Machine-learning estimates, not calculations

Calculations on a hexagonal Pt2B(10-10)/rhombohedral CaPtF6(01-12) junction with ML-predicted r2SCAN+rVV10 (remark: this method failed a lab check: work of separation) yield a work of separation (WoS) of 0.86 J m⁻². Calculations on a rock-salt TbTe(100)/rhombohedral GeTe(11-20) junction with ML-predicted r2SCAN+rVV10 (remark: this method failed a lab check: work of separation) yield a work of separation (WoS) of 0.81 J m⁻². With ML-predicted r2SCAN+rVV10, we obtain for a rock-salt NdSb(100)/cubic C(110) junction (remark: this method failed a lab check: work of separation) a work of separation (WoS) of 2.33 J m⁻². Calculations on a cubic KTaO3(110)/orthorhombic CaZrO3(100) junction with ML-predicted r2SCAN+rVV10 yield a work of separation (WoS) of 2.98 J m⁻². Calculations on an orthorhombic PtSi(011)/orthorhombic ScGe(111) junction with ML-predicted r2SCAN+rVV10 yield a work of separation (WoS) of 1.99 J m⁻². With ML-predicted r2SCAN+rVV10, we obtain for a cubic Pd13Te3(100)/B2 TiTc(100) junction a work of separation (WoS) of 4.88 J m⁻². With ML-predicted r2SCAN+rVV10, we obtain for a cubic LaPb3(100)/α-GaGeTe(0001) junction (remark: this method failed a lab check: work of separation) a work of separation (WoS) of 0.6 J m⁻². With ML-predicted r2SCAN+rVV10, we obtain for a hexagonal ZrB2(11-20)/cubic YbHg(110) junction a work of separation (WoS) of 2.36 J m⁻². Calculations on a bcc W(111)/hexagonal CdSe(0001)A junction with ML-predicted r2SCAN+rVV10 (remark: this method failed a lab check: work of separation) yield a work of separation (WoS) of 2.21 J m⁻². With ML-predicted r2SCAN+rVV10, we obtain for Cmcm TiSi2(001) on P-6m2 TaN(10-10) a work of separation (WoS) of 2.34 J m⁻². With ML-predicted r2SCAN+rVV10, we obtain for Im-3m Mo(110) on I4/mmm Bi2O2Se(101) (remark: this method failed a lab check: work of separation) a work of separation (WoS) of 2.38 J m⁻². Calculations on an α-Po(100)/tetragonal TiAl3(001) junction with ML-predicted r2SCAN+rVV10 yield a work of separation (WoS) of 1.86 J m⁻². Calculations on a hexagonal MoC(11-20)/orthorhombic Ta3N5(001) junction with ML-predicted r2SCAN+rVV10 (remark: this method failed a lab check: work of separation) yield a work of separation (WoS) of 3.42 J m⁻². With ML-predicted r2SCAN+rVV10, we obtain for P6/mmm MgB2(10-10) on P63/mmc Mo2GaC(10-12) a work of separation (WoS) of 4.3 J m⁻². Calculations on a cubic Fe4N(110)/antifluorite Mg2Si(111) junction with ML-predicted r2SCAN+rVV10 (remark: this method failed a lab check: work of separation) yield a work of separation (WoS) of 2.17 J m⁻². Calculations on a tetragonal CoGa3(111)/hexagonal TaB2(10-11) junction with ML-predicted r2SCAN+rVV10 yield a work of separation (WoS) of 2.16 J m⁻².